A fitted model's guesses for known or invented materials (not simulated directly)

We ran ML-r²SCAN+U, with HSE06's ε∞ on Li4CuNi3(IO4)4 (Pm) and found that its total (electronic + ionic) dielectric constant is 9.7.
When Bi2Zr5 (C2/m) is calculated with ML-r2SCAN meta-GGA, the plasma frequency is 2.28 eV.
We ran ML-r2SCAN meta-GGA on the (111) surface of Co12Fe8Mn5Ca2Sr3 (Fmmm) and found that its E_surf is 1.38 J/m2.
We ran ML-r²SCAN+rVV10 on vacancy-ordered double perovskite Cs2ZrCl6(111) on an orthorhombic Sr3P4(110) substrate (remark: this method failed a lab check) and found that its work of separation W_sep is 0.36 J/m2.
We ran ML-HSE06 hybrid DFT on Th3Sr2Li2N6 (R-3m) and found that its predicted E_g is 2.08 eV.
We ran ML-r2SCAN meta-GGA on Ag2KSbO4 (C2/c) and found that its shear elastic modulus is 23.3 GPa.
We ran ML-r2SCAN meta-GGA on the MnCoSi/CdZnTe2(110) interface and found that its interfacial energy is 2.45 J/m2.
When MgInAg2 (Pm-3m) is calculated with ML-r2SCAN meta-GGA, the intrinsic resistivity at 300 K is 6.5 μΩ cm.
When the EuSi2/H-terminated diamond(001) interface is calculated with ML-r²SCAN with HSE06 band edges (remark: this method failed a lab check), the n-SBH is 3.68 eV.
We ran ML-r2SCAN meta-GGA on Mg in dilute solid solution in Rh (Fm-3m) and found that its enthalpy of solution from the pure element is -0.83 eV.
When In in dilute solid solution in Ti (P63/mmc) is calculated with ML-r2SCAN meta-GGA, the enthalpy of solution from the pure element is -0.63 eV.
We ran ML-r2SCAN meta-GGA on VNb3B4 (Pmmm) and found that its compression modulus is 268 GPa.
We ran ML-HSE06 hybrid DFT on Co on Nb's site in MgNb2O6 (Pbcn) (remark: further charges may be stable) and found that its donor level (1+/0) above E_v is 0.74 eV.
We ran an ML model of a dielectric-dependent hybrid with spin–orbit coupling on PbSnO3/Ba0.5Sr0.5TiO3 on SrTiO3(001) (remark: this method failed a lab check) and found that its electron barrier from PbSnO3 into Ba0.5Sr0.5TiO3 is -0.19 eV.
We ran ML-r2SCAN meta-GGA on Pd2SrF8 (I422) and found that its hole effective mass is 8.3 m_0.
We ran ML-r2SCAN meta-GGA on PtSr2N2 (I4/mmm) and found that its m_e* is 2.15 m_0.
We ran ML-r2SCAN meta-GGA on In and Ga on each other's sites in InGa3Nb12O36 (Cm) (charge: 0) and found that its antisite pair formation energy (nearby sites) is 0.10 eV.
We ran ML-r2SCAN meta-GGA on the (10-14) surface of MnNiO3 (R-3) and found that its IP is 6.36 eV.
When Fe5Zr2SiGe (P63/mmc) is calculated with ML-r2SCAN meta-GGA, the enthalpy of formation is -0.40 eV/atom.
We ran ML-r²SCAN+rVV10 with HSE06 band edges on CuPd(110) on ZnGa2O4(001) (spinel structure) and found that its n-SBH is 1.46 eV.
When the Mg_Al defect in Al2CS (I-42d) is calculated with an ML model of the study of a defect (r²SCAN, against HSE06's band edges) (remark: further charges may be stable), the defect formation energy E_f (E_F at midgap, most favorable chemical potentials) is 2.61 eV.
When C12H8Cl2O9Pb2S2 (P-1) is calculated with ML-r²SCAN+rVV10, the m_e* is 4.5 m_0.
When CrB2 on Ge(001) is calculated with ML-r²SCAN with HSE06 band edges (remark: this method failed a lab check), the n-SBH is 0.59 eV.
We ran ML-r2SCAN meta-GGA on Sn3SiO5 (P21) (remark: without LO-TO splitting) and found that its maximum zone-center phonon frequency (no LO-TO splitting) is 927 cm-1.